Surrogate-model predictions

Calculations on aluminum (111) with an Ir3Si (110) overlayer with ML-r²SCAN+rVV10 yield an ideal work of separation of 5.51 J/m^2.
With ML-r²SCAN+rVV10, we obtain for Ba2ZnO3 (001) with a PtSb (10-10) overlayer (remark: this method failed a lab check: work of separation) an ideal work of separation of 0.8 J/m^2.